Output of a DFT surrogate:

| Compound | Symmetry | Method | First-order pressure coefficient of the electronic gap [meV/GPa] |
|---|---|---|---|
| tetragonal PbMnCl₄ | #141 | ML-r²SCAN+U+rVV10 | -21 |
| triclinic C₆H₁₂CoN₈O₈ | #2 | ML-r²SCAN+rVV10 | -20 |
| monoclinic Be₃Te₂S | #9 | ML-r²SCAN+rVV10 | -38 |
| Zn2CoV3O8 | C2 | ML-r²SCAN+U | -8 |
| monoclinic cadmium metatantalate | #14 | ML-r2SCAN | 15 |
| orthorhombic ordered Ba₀.₅Sr₀.₅F₂ | #19 | ML-r²SCAN+U | 74 |
| rhombohedral Y₃Ag₃TiSe₈ | #166 | ML-r²SCAN+rVV10 | -40 |
| VNiN4F8 | P-1 | ML-r²SCAN+U+rVV10 | -28 |